Estimated by a model fitted to DFT

formula & case & method & result \\
\hline
4H-SiC & vacancy-assisted Li on C sites (with V_C) [-1] & surrogate r2SCAN & migration barrier 4.52 eV \\
polar orthorhombic HfO2 & Sn substituting for Hf next to Ta on the Hf site & ML-predicted HSE06 & E_B (neutral) 0.1 eV \\